| Compound | Symmetry | Case | Theory | Remark | Result |
|---|---|---|---|---|---|
| Mg2HgCdSe4 | I-42m | In incorporated on the Cd sublattice | ML-r2SCAN+rVV10 with HSE06 band edges | further charges may be stable | (1+/0) defect level above the top of the valence band 2.0 eV |
| CsCu3Se3 | P63/mcm | - | ML-r2SCAN+rVV10 | - | estimated bandgap 0.0 eV |
| SrSn(BO3)2 | R-3 | temperature: 300 | ML-r2SCAN meta-GGA | - | mean κ_lat at room temperature with no phonon–isotope scattering (r2SCAN phonon BTE) 8 W/(m K) |
| BaB2C2 | P4/mbm | - | ML-r2SCAN meta-GGA | - | bulk modulus K 125 GPa |
| orthorhombic antiperovskite Ba3GeO(010)/orthorhombic InGaN2(010) [wurtzite (10-10)] | - | - | ML-r2SCAN+rVV10 | this method failed a lab check | interface separation energy 1.5 J/m² |
| CoAl(110) on NaF(110) (rock salt structure) | - | - | ML-r2SCAN+rVV10 with HSE06 band edges | - | φ_Bn 2.8 eV |
| Cu2InGaTe2Se2 | C2 | - | ML-HSEsol | without LO-TO splitting | highest-frequency Γ mode without LO–TO splitting 224 cm⁻¹ |
| Na3CaB6C6(11-22) surface | P312 | - | ML-r2SCAN meta-GGA | - | work function Φ 3.2 eV |
| Rb5ErO4 | Pmmn | Sr incorporated on the Er sublattice, optimal growth conditions for forming the defect | ML-r2SCAN with HSE06 band edges | further charges may be stable | formation energy (E_F = E_g/2) 0.5 eV |
| NaNb3O8 | Ibam | neutral Na vacancy, μ_Na at the Na-rich limit | ML-r2SCAN meta-GGA | - | formation energy 5.0 eV |
| CaTiSiBr2(11-20) surface | P3m1 | - | ML-r2SCAN meta-GGA | - | ionization potential 4.4 eV |
| P-31m Li2ZrF6(10-10) on I4/mcm Ba3SiO5(110) | - | - | ML-r2SCAN+rVV10 | this method failed a lab check | interface separation energy 1.1 J/m² |